HfTe2/1L-ZrSe2 | ML-r2SCAN+rVV10 with HSE06 band edges (remark: this method failed a lab check) | electron Schottky barrier 0.23 eV